Estimates, from a fitted model

# ML-estimated thermal conductivity [W/(m K)]; ML-estimated Young's modulus [GPa]
CuAuS: 1.2, 44.3
CuSeICl2: 0.9, 24.9
NaBi$_{0.94}$La$_{0.06}$Te$_{2}$ (Fm$\bar{3}$m): 0.54, 40.9
S$_{6}$V$_{2}$Zn: 3.2, 61
FeMn$_{0.7}$Ni$_{0.4}$Co$_{0.6}$O$_{4}$: 4.3, 181
HNdO$_{2}$: 3.1, 105
Ag$_{2}$H$_{3}$C$_{6}$SBrO$_{4}$: 1.0, 20.0
Bi$_{6}$Cd$_{5}$Mg$_{6}$Te$_{20}$: 0.54, 42.8
K$_{2}$S$_{3}$Si: 1.3, 23.1
RhSbTi: 14, 155
KBaAs: 1.1, 32.0
Ba$_{0.46}$Sr$_{0.54}$F$_{2}$ (Fm$\bar{3}$m): 3.7, 73
Li0.5GaAg0.5Te2: 1.5, 41.9
CsF$_{3}$Pd: 2.7, 53
As$_{2}$S$_{0.94}$Mo$_{0.06}$O$_{6}$: 2.6, 32.0
La$_{7}$O$_{18}$YbZr$_{3}$: 2.3, 172